Learned estimates of DFT results for possibly hypothetical materials

Q: What does ML-r²SCAN+U and HSE06 give for the lithium cerium yttrium fluoride Li2CeYF8 (space group I-4)?
A: The static permittivity is 9.0.

Task: estimate the ML-r²SCAN+rVV10 and HSE06 result for Zn(SCN)2 (space group P-1).
Answer: static permittivity 5.09

Task: estimate the ML-r²SCAN result for SnBaCsHIBr3 (space group P-1).
Answer: static permittivity 11.4

Q: What does ML-r²SCAN give for ordered Hf0.5Zr0.5Te2O6 (space group Pc)?
A: The static permittivity is 20.7.